Surrogate-model predictions

[ML-estimated r2SCAN] rhombohedral LiTaO3, interstitial As atom carrying total charge +3: migration barrier = 1.89 eV
[surrogate HSE06] α-quartz SiO2, Cd_Si-Cd_Si complex: neutral complex dissociation energy = 2.18 eV